Formula & Space group & Case & Method & Result \\
\hline
MgSnN2 & I-42d & Mg and Sn on each other's sites, charge: 0 & ML-DFT (r2SCAN) & energy to exchange two nearby atoms 1.4 eV \\
Sr2Cd2As3 & C2/m & (112) face, from the bulk band edges & ML-hybrid DFT (HSE06) & ionization energy 3.7 eV \\